Estimated by a model fitted to DFT

When Fm-3m ErSb(100) on Fm-3m Cu(110) is calculated with ML-r2SCAN+rVV10, the ideal work of separation (W_sep) is 1.94 J m-2. When Pm-3m HfIr3(100) on P41212 MgAs4(101) is calculated with ML-r2SCAN+rVV10 (remark: this method failed a lab check: work of separation), the ideal work of separation (W_sep) is 3.18 J m-2. When an orthorhombic PdS2(001)/tetragonal ZnGeP2(100) junction is calculated with ML-r2SCAN+rVV10, the ideal work of separation (W_sep) is 0.35 J m-2. We ran ML-r2SCAN+rVV10 on the Rh(111)/C-terminated Ti3AlC(001) interface (remark: this method has passed no lab check, and failed one on pairs that react) and found that its separation work is 4.66 J m-2. When a δ-NbN(100)/monoclinic LaTaO4(100) junction is calculated with ML-r2SCAN+rVV10 (remark: this method failed a lab check: work of separation), the ideal work of separation (W_sep) is 1.1 J m-2. We ran ML-r2SCAN+rVV10 on a trigonal Ag2F(10-10)/cubic Li2Te(110) junction (remark: this method failed a lab check: work of separation) and found that its ideal work of separation (W_sep) is 1.18 J m-2. When P4/mmm TiAlN2(001) [rock salt (100)] on Fdd2 Sr3As4(010) is calculated with ML-r2SCAN+rVV10 (remark: this method failed a lab check: work of separation), the ideal work of separation (W_sep) is 0.79 J m-2. We ran ML-r2SCAN+rVV10 on a cubic PtAl(111)/hexagonal Tm(0001) junction and found that its ideal work of separation (W_sep) is 4.12 J m-2. We ran ML-r2SCAN+rVV10 on a γ-Bi2MoO6(100)/orthorhombic PdS2(001) junction and found that its ideal work of separation (W_sep) is 0.45 J m-2. We ran ML-r2SCAN+rVV10 on an orthorhombic AuSn4(001)/orthorhombic SiS2(010) junction (remark: this method failed a lab check: work of separation) and found that its ideal work of separation (W_sep) is 0.22 J m-2. When P-3m1 Ag2BaS2(0001) on R-3 SbI3(0001) is calculated with ML-r2SCAN+rVV10, the ideal work of separation (W_sep) is 0.45 J m-2. We ran ML-r2SCAN+rVV10 on an enargite Cu3AsS4(110)/trigonal BaZnO2(0001) junction and found that its ideal work of separation (W_sep) is 0.94 J m-2. We ran ML-r2SCAN+rVV10 on an orthorhombic Ta3S2(010)/CsCl-type ThTe(110) junction and found that its ideal work of separation (W_sep) is 1.29 J m-2. We ran ML-r2SCAN+rVV10 on a hexagonal Re(10-11)/cubic RbF(100) junction (remark: this method failed a lab check: work of separation) and found that its ideal work of separation (W_sep) is 0.53 J m-2. When a MAX-phase V2GaC(0001)/tetragonal YPO4(110) junction is calculated with ML-r2SCAN+rVV10 (remark: this method failed a lab check: work of separation), the ideal work of separation (W_sep) is 1.73 J m-2. We ran ML-r2SCAN+rVV10 on a tetragonal TaO2(100)/hexagonal Ta5N6(0001) junction and found that its ideal work of separation (W_sep) is 2.24 J m-2.